Machine-learning estimates (not calculations)

Formula & Symmetry & System & Theory & Remark & Result \\
\hline
BN & P63mc & Si on B's site, in the growth that favours it most & ML-r2SCAN with HSE06 band edges & further charges may be stable & formation energy with the Fermi level at midgap 3.15 eV \\
BaIn2Se4 & No. 70 & N-for-Se substitution (NSe), in the growth limit that most favours this defect & ML-r2SCAN+rVV10 with HSE06 band edges & further charges may be stable & formation energy with the Fermi level at midgap 2.93 eV \\
Sb2Te3 & No. 166 & Mo-for-Sb substitution (MoSb), in the growth limit that most favours this defect & ML-r2SCAN+rVV10 with HSE06 band edges & further charges may be stable & formation energy with the Fermi level at midgap 0.85 eV \\
ordered Sc2Se0.5S2.5 & No. 12 & interstitial H atom (H(i)), in the growth limit that most favours this defect & ML-r2SCAN with HSE06 band edges & further charges may be stable & formation energy with the Fermi level at midgap 0.12 eV \\
K2LiInAs2 & No. 64 & P-for-As substitution (PAs), in the growth limit that most favours this defect & ML-r2SCAN+rVV10 with HSE06 band edges & further charges may be stable & formation energy with the Fermi level at midgap -0.01 eV \\
MgCdZn2Te4 & No. 121 & Li-for-Mg substitution (LiMg), in the growth limit that most favours this defect & ML-r2SCAN+rVV10 with HSE06 band edges & further charges may be stable & formation energy with the Fermi level at midgap -0.01 eV \\
Hf2TiS6 & No. 12 & Ga-for-Hf substitution (GaHf), in the growth limit that most favours this defect & ML-r2SCAN+rVV10 with HSE06 band edges & further charges may be stable & formation energy with the Fermi level at midgap 0.94 eV \\
CdZnSe2 & P312 & interstitial Se, in the growth that favours it most & ML-r2SCAN with HSE06 band edges & further charges may be stable & formation energy with the Fermi level at midgap 1.39 eV \\
TiSb2O5 & No. 15 & Nb-for-Ti substitution (NbTi), in the growth limit that most favours this defect & ML-r2SCAN with HSE06 band edges & further charges may be stable & formation energy with the Fermi level at midgap 0.69 eV \\
ordered GaAs0.875P0.125 & No. 216 & missing As atom (VAs), in the growth limit that most favours this defect & ML-r2SCAN with HSE06 band edges & further charges may be stable & formation energy with the Fermi level at midgap 2.62 eV \\
Te7O6F30 & No. 148 & Ag-for-Te substitution (AgTe) & an ML model of the study of a defect (r2SCAN+rVV10, against HSE06's band edges, with one trapped carrier's self-interaction removed) & further charges may be stable & defect formation energy for a midgap Fermi level, minimized over the allowed atomic chemical potentials 5.47 eV \\
NaLaS2 & No. 227 & O-for-S substitution (OS), in the growth limit that most favours this defect & ML-r2SCAN+rVV10 with HSE06 band edges & further charges may be stable & formation energy with the Fermi level at midgap 0.90 eV \\